Surrogate-model predictions for known or invented materials (not first-principles results).

1. Se-doped Mo at 700 K: ML-DFT (r2SCAN) free energy of segregation to grain boundaries -1.45 eV
2. F-doped Mo at 400 K: ML-DFT (r2SCAN) free energy of segregation to grain boundaries -2.68 eV